Surrogate-model predictions

Within surrogate r²SCAN+rVV10, an antifluorite Rh₂P (110)/tetragonal HgCdTe₂ (112) [zincblende (110)] stack (remark: this method failed a lab check: work of separation) is found to have a separation work of 1.47 J/m2.